Surrogate-model predictions

formula & theory & remark & work of separation [J/m²] \\
\hline
tetragonal MnIr(112)/orthorhombic Sb2S3(100) junction & estimated r2SCAN+rVV10 & this method failed a lab check: work of separation & 1.98 \\
Pm-3n Nb3Au(111) on P63mc ZnS(10-10) [4H polytype] & estimated r2SCAN+rVV10 & this method failed a lab check: work of separation & 2.24 \\
Pnma YCuS2(100) on Fddd SrN6(001) & estimated r2SCAN+rVV10 & - & 0.79 \\
rutile-type RuO2(100)/tetragonal TiH2(101) junction & estimated r2SCAN+rVV10 & - & 3.98 \\
hexagonal WN(0001)/rhombohedral In6WO12(0001) junction & estimated r2SCAN+rVV10 & this method failed a lab check: work of separation & 2.84 \\
NiAs-type RhTe(10-11)/hexagonal Hf5Si3(0001) junction & estimated r2SCAN+rVV10 & - & 3.75 \\
orthorhombic Zr3AlN(001)/cubic AlP(111)B junction & estimated r2SCAN+rVV10 & this method failed a lab check: work of separation & 2.4 \\
hexagonal MnSb(10-10)/rhombohedral AlF3(11-20) junction & estimated r2SCAN+rVV10 & this method failed a lab check: work of separation & 0.43 \\
tetragonal NbPd3(101)/tetragonal CuGaTe2(110) junction & estimated r2SCAN+rVV10 & this method failed a lab check: work of separation & 2.47 \\
tetragonal Ir3Si(001)/cubic Ar(100) junction & estimated r2SCAN+rVV10 & this method failed a lab check: work of separation & 0.25 \\
tetragonal TaP(001)/monoclinic TaON(100) junction & estimated r2SCAN+rVV10 & this method failed a lab check: work of separation & 3.41 \\
cubic VH2(110)/rhombohedral Ti8C5(01-12) junction & estimated r2SCAN+rVV10 & - & 3.74 \\
rock-salt NbN(100)/trigonal BaMg2As2(0001) junction & estimated r2SCAN+rVV10 & this method failed a lab check: work of separation & 0.94 \\
NaF(001)–Nb(110) interface & estimated r2SCAN+rVV10 & this method failed a lab check: a work of adhesion's change between two substrates & 0.45 \\
orthorhombic PdSi(111)/orthorhombic TiSi(001) junction & estimated r2SCAN+rVV10 & - & 2.78 \\
CrSi2-type NbGe2(10-11)/cubic MgS(100) junction & estimated r2SCAN+rVV10 & this method failed a lab check: work of separation & 0.62 \\
I4/mmm Na4OI2(001) on I41/a CaZnF4(101) & estimated r2SCAN+rVV10 & - & 0.57 \\
Fm-3m PrN(100) on Fd-3m Ge(100) & estimated r2SCAN+rVV10 & - & 1.07 \\
cubic AlP(110)/monoclinic LaTaO4(100) junction & estimated r2SCAN+rVV10 & - & 1.35 \\
Pm-3n V3Si(110) on Fddd Sc2Se3(001) & estimated r2SCAN+rVV10 & this method failed a lab check: work of separation & 2.34 \\
cubic Nb3Sn(100)/pyroxene-type BiGaO3(001) junction & estimated r2SCAN+rVV10 & this method failed a lab check: work of separation & 2.16 \\
Pm-3m RuAl(111) on Imm2 Cu2GeTe3(101) & estimated r2SCAN+rVV10 & - & 3.41 \\
trigonal Ta2C(0001)/cubic GaAs(111)B junction & estimated r2SCAN+rVV10 & this method failed a lab check: work of separation & 3.35 \\
hexagonal Re(10-10)/cubic MgAg(111) junction & estimated r2SCAN+rVV10 & - & 2.89 \\
hexagonal MoN(11-20)/hexagonal Re(10-11) junction & estimated r2SCAN+rVV10 & - & 5.12 \\
cubic Ba3SnO(111)/rhombohedral RbDyO2(10-14) junction & estimated r2SCAN+rVV10 & this method failed a lab check: work of separation & 0.95 \\
TiAl-terminated Ti3AlC(001)–Ag(001) interface & estimated r2SCAN+rVV10 & this method has passed no lab check, and failed one on pairs that react & 2.31 \\
rhombohedral Bi2Te3(0001)/orthorhombic Rb2Se3(110) junction & estimated r2SCAN+rVV10 & - & 0.23 \\
P63/mmc Be(10-10) on P4132 Mo3Al2C(100) & estimated r2SCAN+rVV10 & - & 3.72 \\
F-43m GaAs(111)B on Cmcm BaCu4S3(010) & estimated r2SCAN+rVV10 & - & 0.86 \\
monoclinic LuTaO4(010)/hexagonal LaSeF(0001) junction & estimated r2SCAN+rVV10 & - & 0.78 \\
hexagonal Zr5Si3(10-10)/cubic CoAl(110) junction & estimated r2SCAN+rVV10 & - & 4.03 \\